Estimates for ideal, clean interfaces

At the ML-predicted r²SCAN+rVV10 level, Fm-3m Co(111)/R-3m CaCN2(11-20) (remark: this method failed a lab check: work of separation) shows a separation work of 0.79 J m⁻².

At the ML-predicted r²SCAN+rVV10 level, Cmcm YSi(001)/Pm-3m MgAu(100) shows a separation work of 2.2 J m⁻².

At the ML-predicted r²SCAN+rVV10 level, F-43m GaSb(100)/F-43m TiNiSn(110) shows a separation work of 2.08 J m⁻².

According to ML-predicted r²SCAN+rVV10, Pm-3n V3Si(110)/Fm-3m DyH2(111) has a separation work of 2.53 J m⁻².